Approximate values from a learned model.

When Hf(0001)/HfSiO4(100) is calculated with ML-r2SCAN+rVV10 with HSE06 band edges, the electron barrier is 2.2 eV.

We ran ML-r²SCAN on the Au host with I solute at T = 750 K and found that its free energy of segregation to grain boundaries is -0.7 eV.

We ran ML-r²SCAN on monoclinic Tl6SnGe2O9 [#10] and found that its shear modulus is 14 GPa.

When orthorhombic C24H8 [#36] is calculated with ML-r²SCAN, the hole mass is 1.2 m_e.

When a vacancy on the W sublattice (VW) in rhombohedral Ni3WO6 [#148] (growth conditions most conducive to defect formation) is calculated with ML-r2SCAN with HSE06 band edges (remark: further charges may be stable), the formation energy with Fermi level in mid gap is 6.5 eV.

When GaAs0.625Sb0.375/InAs0.625P0.375 on InP0.6875Sb0.3125(001) is calculated with ML-HSE06+SOC (remark: this method failed a lab check), the hole barrier from the first layer into the second is 0.6 eV.

We ran ML-r²SCAN on cubic ZrPd3 [#221] and found that its resistivity at 300 K is 13 μΩ cm.

When amorphous silicon yttrium magnesium titanium oxynitride (Y/(Si+Y+Mg+Ti) = 0.28, Mg/(Si+Y+Mg+Ti) = 0.24, Ti/(Si+Y+Mg+Ti) = 0.08, N/(N+O) = 0.31) is calculated with ML-r²SCAN (remark: a learned potential made the glass), the estimated gap with tail states is 2.6 eV.

When CsICl2(01-12) grown on BaCeO3(010) is calculated with ML-r2SCAN+rVV10 with HSE06 band edges, the valence offset (film less substrate) is -1.1 eV.

When BaRh4P2 [P42/mnm] is calculated with ML-r²SCAN, the plasma frequency is 3.6 eV.

When a stack with a mixed oxide of magnesium (50%) and promethium (50%) between amorphous SiO2 and amorphous HfO2 is calculated with ML-r²SCAN (remark: a learned potential made the glass; this method failed a lab check; the HfO2 is largely crystalline), the threshold shift is -0.46 V.

When the (010) surface of orthorhombic Li3TlGa2O6 [#36] is calculated with ML-r²SCAN, the surface energy is 0.8 J/m2.

When GaAs0.5Sb0.5/InP on GaP(001) is calculated with ML-HSE06+SOC (remark: this method failed a lab check), the electron barrier from the first layer into the second is -0.2 eV.

When the (102) surface of tetragonal BeAlS2 [#141] is calculated with ML-r²SCAN, the surface energy is 0.2 J/m2.

We ran ML-r²SCAN on trigonal KBaNaH4 [#162] and found that its static dielectric constant is 9.

When Nb(110)/B-ended MgB2(10−14) is calculated with ML-r2SCAN+rVV10 (remark: this method failed a lab check), the work of separation is 3.7 J/m².

We ran ML-r2SCAN+rVV10 on monolayer SnS2 on HfN(100) and found that its unrelaxed work of separation is 3.8 J/m².

When monoclinic Sn(NO3)2 [#14] is calculated with ML-r2SCAN+rVV10, the formation energy is -0.7 eV/atom.

We ran ML-r2SCAN+rVV10 on LaCuO2(01-12)/Zr5Te6(11-20), coincidence cell 2 (remark: this method failed a lab check) and found that its work of separation is 1.2 J/m².

When tetragonal CrV5Au2 [#139] is calculated with ML-r²SCAN, the plasma frequency is 3.0 eV.

We ran ML-r2SCAN+rVV10 on rhombohedral magnesium indium selenide [#166] and found that its mean linear thermal expansion at 300 K is 9 ppm/K.

We ran ML-r2SCAN+rVV10 on a-Ge16P10Te52S22 (at.%) (remark: a learned potential made the glass) and found that its formation energy is 0.0 eV/atom.

When triclinic Na3CaTbMo4O16 [#2] is calculated with ML-r²SCAN, the bulk modulus is 53 GPa.

When tetragonal La2CuGa3Au4 [#115] is calculated with ML-r²SCAN, the bulk modulus is 101 GPa.

When Ta(111)/Te(10-10) is calculated with ML-r2SCAN+rVV10 (remark: this method failed a lab check), the work of separation is 3.7 J/m².

We ran ML-r²SCAN on orthorhombic Ti3InGaN2 [#38] and found that its shear modulus is 82 GPa.

We ran ML-r²SCAN on LiZn3BiSeO4 [Cmcm] and found that its estimated band gap is 1.9 eV.

When tetragonal CaBe2N2 [#140] is calculated with ML-r²SCAN, the electron effective mass is 0.5 m_e.

When largely disordered AuRu in contact with a-Al2O3 is calculated with ML-r²SCAN (remark: a learned potential made the glass; this method failed a lab check), the effective work function is 5.0 eV.

We ran ML-r2SCAN+rVV10 on the (011) surface of orthorhombic BaScCuTe3 [#63] (from the bulk band edges) and found that its ionization potential is 4.8 eV.

When the (210) surface of cubic Pd7Bi [#225] is calculated with ML-r²SCAN, the work function is 4.6 eV.

When tetragonal Zr3Si7AgPd28 [#87] is calculated with ML-r²SCAN, the formation energy is -0.6 eV/atom.